ML estimates

| Crystal | Space group | Case | Theory | Remark | Result |
|---|---|---|---|---|---|
| YB2 deposited on AlGaSb2(001) | - | - | ML-r²SCAN with HSE06 band edges | this method failed a lab check | n-type Schottky barrier height 0.38 eV |
| orthorhombic Sm3InS6 | Cmc2_1 | Sm-on-S antisite | ML-hybrid DFT (HSE06) | further charges may be stable; 4f levels left out | trap level Et − Ev (0/1−) 2.53 eV |
| HfGe2 deposited on AlGaN2(10-10) | - | - | ML-DFT (r2SCAN) | - | specific interfacial energy 0.55 J m⁻² |
| crystalline Pt3Nb on amorphous HfO2 with 4.5 O/nm² between them | - | - | ML-DFT (r2SCAN) | a learned potential made the glass | unrelaxed interfacial separation energy per unit area 3.51 J m⁻² |